compound  functional  remark  separation energy per unit area [J/m^2]
PdCl$_2$ bilayer  ML-r2SCAN+rVV10  this method failed a lab check  0.26
ZrCu$_2$S$_4$ bilayer  ML-r2SCAN+rVV10  this method failed a lab check  0.36
CuSn$_2$Se$_2$O$_6$F$_6$ bilayer  ML-r2SCAN+rVV10  this method failed a lab check  0.41
HfTeS bilayer  ML-r2SCAN+rVV10  this method failed a lab check  0.28
Cr$_3$Te$_4$ bilayer  ML-r2SCAN+rVV10  this method failed a lab check  0.39
Ga$_2$Ge$_2$O$_5$(OH)$_4$ bilayer  ML-r2SCAN+rVV10  this method failed a lab check  0.42
MnCoTe$_4$ bilayer  ML-r2SCAN+rVV10  this method failed a lab check  0.51
GeAs$_2$ bilayer  ML-r2SCAN+rVV10  this method failed a lab check  0.32
ZrI$_2$ bilayer  ML-r2SCAN+rVV10  this method failed a lab check  0.25
SbTe$_2$ bilayer  ML-r2SCAN+rVV10  this method failed a lab check  0.36
Mn$_3$Te$_4$ bilayer  ML-r2SCAN+rVV10  this method failed a lab check  0.51
bilayer GaI3  ML-r2SCAN+rVV10  this method failed a lab check  0.17